These calculated values have been blurred a little, so none is exact.

For Cd2SeTe(001) covered by NbNi3 (remark: this method failed its lab check), we find the approximate r2SCAN with HSE06 band edges hole barrier to be 1.23 eV.
Method: approximate DFT (r2SCAN); property: lowest energy found relative to the nearest pair (charge +1, 3.85 Å apart); structure: the Ti(Al)–Ga(Al) pair in alpha-Al2O3; value: about -0.1 eV.
The table lists the approximate r2SCAN+rVV10 work of separation for ScAl3(100)/Mg2SiO4(101) (remark: this method failed a lab check: work of separation) as about 1.8 J/m².
In this work, the top of the highest hop in which the guest moves for vacancy-mediated Ti diffusion on the Zn sublattice in SeZn (F-43m, cubic, zinc-blende, charge state 0) at the approximate hybrid DFT (HSE06) level is 1.4 eV.
According to approximate HSE06+SOC, the hole barrier from the first layer into the second for the junction between Ga0.75Al0.25Sb and Ga0.1875In0.8125As on InAs(001) equals about 0.4 eV.
The entry for a Cu2ZnSiS4(010)/6H SiC(10-10) stack records the approximate r2SCAN+rVV10 with HSE06 band edges conduction offset (film less substrate) as about 0.34 eV.
The approximate DFT (r2SCAN) data give the segregation energy at the deepest site for arsenic in copper at 800 K as about -0.87 eV.
The table lists the approximate r2SCAN+rVV10 with HSE06 band edges conduction offset (film less substrate) for a Cu2CdSnTe4(101)/RbErO2(0001) stack (remark: 4f levels left out) as about -4.50 eV.
If you need the binding energy (positive if they attract) (Y_Zr(-1) + H_i(-1) → Y_Zr–H_i(-2)) for the H(i)–Y(Zr) pair in HfO4Zr (Pc, monoclinic, ordered alloy), approximate PBE0 gives 0.03 eV.
The value we adopt for the approximate r2SCAN+rVV10 with HSE06 band edges electron barrier from the lower sheet into the upper of 1L-BiITe/1L-WSeS is about -0.5 eV.
